Please note that all values here are machine-learned estimates of the indicated method's results, not actual calculations or measurements. Some random noise has been added.

According to surrogate r2SCAN+rVV10, the relaxed film-substrate work of separation for the tantalum(110)/MoSi-terminated A15-type trimolybdenum silicide (001) interface after the addition of oxygen impurities at 3.2e14 cm⁻² (remark: this method has passed no lab check, and failed one on pairs that react) equals about 3.3 J/m^2.
Based on surrogate r²SCAN, the relaxed film-substrate work of separation for silver(001) in contact with C40-type tantalum disilicide (11-21) across an interface containing 1.3e15 atoms/cm² of sulfur (remark: not checked against measurements) is estimated at 0.5 J/m^2.
The film-substrate work of separation (including relaxation, with the impurity remaining on the surface where it is more stable) that surrogate r²SCAN assigns to the nickel(001)/delafossite-type PtCoO2(01-12) interface with an amount of sulfur equivalent to 0.86 ML (remark: not checked against measurements) is 0.6 J/m^2.
[surrogate r²SCAN] The bulk-to-interface segregation energy for the Lu3Si5/germanium(001) heterointerface hosting bismuth occupying one Ge site (remark: an idealized interface) is -1.5 eV.
Next is the arsenic-on-Si substitution at an interface site in the palladium monogermanide/silicon(001) stack (remark: an idealized interface), where surrogate r²SCAN puts the dopant segregation energy (positive if the dopant prefers the semiconductor interior to every interface site) at about -0.4 eV.
Surrogate HSE defect binding energy (pair and separate parts all uncharged, positive means bound) for one tellurium atom in place of a host S atom paired with the Si_S substitutional defect at nearest-neighbour distance in 1L-WS2: 0.49 eV.
What does surrogate r²SCAN give for the segregation energy of sulfur at a site normally held by Si at the interface of scandium (hcp) on silicon(001) (remark: an idealized interface)? -3.5 eV.
What does surrogate HSE give for the binding energy (positive if they attract) (between neutral defects) of a vacancy of Mg next to interstitial O in MgO (Fm-3m)? 2.1 eV.
Next is a Be-for-Cu substitution adjacent to a F-for-O substitution (BeCu–FO) in dicopper oxide (Pn-3m, cubic), where surrogate HSE puts the E_bind for neutral defects (positive if bound) at 2.28 eV.
The surrogate r2SCAN+rVV10 work of separation after relaxation for molybdenum(110) on tantalum nitride (001) (rock salt type) with hydrogen at a dose of 2.1e14 cm^-2 where the two meet (remark: this method has passed no lab check, and failed one on pairs that react) is about 3.4 J/m^2.
For the defect-pair binding energy of 1L-WS2 with scandium occupying one W site sitting right next to the S monovacancy (remark: all defects neutral), surrogate HSE yields about 0.8 eV.
Result for 1L-WSe2 with a vacant Se site sitting right next to a single tellurium atom replacing Se, surrogate HSE level, neutral-pair binding energy: 0.9 eV.
For the binding energy (positive if they attract) (between neutral defects) for Cl on the O site paired with a Pd interstitial in sinoite (disilicon dinitride oxide), the surrogate HSE value is about 0.61 eV.
Entry for lead(001) bonded to C40-type tantalum disilicide (11-21) with 2.6e14 atoms/cm² of boron in between (remark: not checked against measurements): surrogate r²SCAN work of separation (relaxed separated slabs minus the joined interface, per unit area, with the impurity on its preferred side) = about 1.6 J/m^2.
